Estimates, from a fitted model

For each compound: ML-estimated formation enthalpy [eV/at.]; ML-estimated total thermal conductivity [W/(m K)]; ML-estimated modulus of compression [GPa]
BaCdCl4 | -2.13, 0.80, 28.6
CdKBr3 | -1.48, 0.56, 20.2
InCl3 | -1.40, 1.69, 13.4
Fe2Al [No. 194] | -0.21, 27.3, 137
BiNaCs2Br6 | -1.51, 0.309, 16.5
Li2N2O5 [No. 15] | -1.01, 2.17, 28.3
Os3Al | -0.10, 20.3, 320
CsO3 | -0.68, 0.85, 15.9
Rb3LiMo2O8 | -2.23, 1.38, 26.0
NaSmF4 | -3.99, 3.86, 70
Al3Os | -0.48, 10.2, 145
Li2ON | -1.27, 5.1, 35.9
HfSc2 | -0.10, 14.0, 67
MgGaDy3S7 | -1.93, 1.23, 73
Ca17Ge4 [F-43m] | -0.35, 1.06, 25.5
TbAl3S6 | -1.61, 1.40, 60
Sn3Te4 [No. 220] | -0.26, 4.72, 33.6
S2F9 | -1.72, 1.35, 6.3
BaH4CrO6 | -1.68, 1.59, 33.7
Ti4.21Zr0.79Sn3 | -0.53, 3.89, 108
LaGe2 | -0.71, 13.7, 71
KTe3 [No. 140] | -0.47, 0.91, 16.3
CaH2Cl2O | -1.93, 1.63, 29.6
Ag7S4 | -0.10, 0.433, 67